Surrogate-model predictions

formula & theory & remark & work of separation [J m-2] \\
\hline
TbMg (100)/CaTiO$_{3}$ (010) & ML-r²SCAN+rVV10 & this method failed a lab check: work of separation & 3.6 \\